Properties predicted by machine learning for real and hypothetical materials

At the ML-r²SCAN+rVV10 level, orthorhombic LaSBr (No. 61) (absolute temperature 300 K) shows a frequency below which heat is carried (90%) of 157 cm-1.
According to ML-r²SCAN, monoclinic Sn<sub>2</sub>PuY<sub>4</sub>K<sub>3</sub>O<sub>11</sub> (No. 12) has an estimated band gap with spin-orbit coupling of 1.17 eV.
At the ML-r²SCAN level, orthorhombic RuHfSb<sub>2</sub> (No. 71) shows an interband ε2 (1.25 eV) of 23.6.
According to ML-r²SCAN+rVV10, CuPd(110) on CdF2(111) (fluorite structure) has a spacing of 2.10 Å.
At the ML-r²SCAN+rVV10 level, monoclinic Pd<sub>3</sub>Al<sub>2</sub>Te<sub>8</sub> (No. 12) shows a states at the Fermi level of 0.367 per eV per atom.
According to ML-r²SCAN, triclinic PdTl<sub>2</sub>O<sub>4</sub> (No. 2) (absolute temperature 300 K) has a tunnelling percent of conductivity of 5.9.
According to ML-r²SCAN, rhombohedral AcBi<sub>3</sub>Se<sub>6</sub> (No. 148) has a highest phonon frequency of 189 cm-1.
At the ML-r²SCAN level, tetragonal FeSnTa<sub>4</sub> (No. 123) shows a cohesive energy of 6.64 eV/atom.